Values estimated by a neural network for real and hypothetical materials.

ML-r2SCAN meta-GGA gives Sr15Hf [P4/mmm] a plasma frequency ω<sub>p</sub> of 1.75 eV.